Al5Cu7Dy (Imm2, no. 44); ML-DFT (r2SCAN); interband ε2 (2 eV) 20.6
ZnNa2GeTe4 (I-42m, no. 121); ML-DFT (r2SCAN); elastic constant (C13) 16 GPa
Y3GaSc5 (Pn-3m, no. 224); ML-DFT (r2SCAN) (remark: probably metallic, and in good metals electrons carry most of the heat); minimum lattice thermal conductivity 0.677 W/(m K)
Ga2BeSc3Y3 (P3m1, no. 156); ML-DFT (r2SCAN); permittivity at 633 nm (ε2) 15.9
MgCa2P2 (Cmc21, no. 36); ML-r²SCAN+rVV10 shifted to the HSE06 gap; estimated onset above band gap 0.483 eV
DyH2(111)/CrN(100); ML-r²SCAN+rVV10; shortest distance across 1.89 Å
Zr6CBr5 (C2/m); ML-DFT (r2SCAN); reflectance (633 nm) 45.2 %
TaNpBa2O6 (P21/c, no. 14); ML-r²SCAN+U; formation energy with spin-orbit coupling -3.37 eV/atom
Mg3Cd3Te2O12 (R3, no. 146); ML-hybrid DFT (HSE06); estimated least direct gap 3.57 eV
NiLa3Si3 (Cmcm, no. 63); ML-DFT (r2SCAN); interband ε2 (2 eV) 18.2
Pr5As2O10Cl (C2/m, no. 12), at T = 300 K; ML-DFT (r2SCAN); median speed (heat carriers) 2.22 km/s
Mn3InCu4Ca2 (P-4m2, no. 115); ML-DFT (r2SCAN); states at Fermi level 0.469 per eV per atom